Estimates, from a fitted model

# ML-estimated mean atomic volume [Å³]; ML-estimated highest phonon frequency [wavenumbers]
Sb8Pb4NiS17 | 24 349
Rb3ErSi3H2O10 | 14.7 1731
NaCu4P3O12 | 11.3 1172
Sn0.2Al0.8 | 19.1 284
Nd2Mo0.98W0.02O6 | 14.0 880
K2Ca4CdN4 | 19.7 533
Y2Zn6Ge3 | 18.1 242
Sr2Zn2BrF7 | 15.7 499